Estimates from a network trained on simulations for possibly hypothetical materials.

According to ML-r2SCAN+rVV10, BaC6H2O4Cl2·2H2O (P-1, No. 2) (remark: without LO-TO splitting) has a highest zone-center phonon frequency of 3514 cm-1.
According to ML-r2SCAN, B5O3N3 (Pmmn) has a predicted band gap of 5.06 eV.
At the ML-r2SCAN+rVV10 with HSE06 band edges level, the NbRu(101)/ZnF2(100) interface (remark: this method failed a lab check) shows an electron barrier of 1.31 eV.
According to ML-r2SCAN, Sc14Ta2Cr3C18 (Pn-3, No. 201) has a phonon-limited resistivity at 300 K of 89 μΩ cm.
At the ML-r2SCAN+rVV10 level, monolayer PdS2 on Rh(111) shows a unrelaxed work of separation of 2.08 J/m².
At the ML-r2SCAN+rVV10 with HSE06 band edges level, P41212 TeO2(110) on P-421m BaSe3(100) shows a valence offset (film less substrate) of -1.01 eV.
At the ML-r2SCAN level, a neutral missing Bi atom (v_Bi) in Y3BiO3 (C2/m, No. 12) (at the Bi-rich extreme) shows a formation energy of 2.81 eV.
According to ML-r2SCAN+U, with HSE06's ε∞, SrLaNiTaO6 (Pc, No. 7) has a static dielectric constant of 22.2.